# Values estimated by a neural network for possibly hypothetical materials (not calculations)

- Sb2Rh [I41/amd], (110) surface: ML-DFT-r2SCAN work function Φ 4.7 eV
- Sr$_3$Zn$_2$ [R$\bar{3}$], (10$\bar{1}$0) surface plane: ML-DFT-r2SCAN work function Φ 2.6 eV